Surrogate-model predictions

- Si-I, 1NN complex of interstitial Mn with one S atom in place of a host Si atom: ML-estimated HSE06 binding energy (positive if they attract) (between neutral defects) 1.5 eV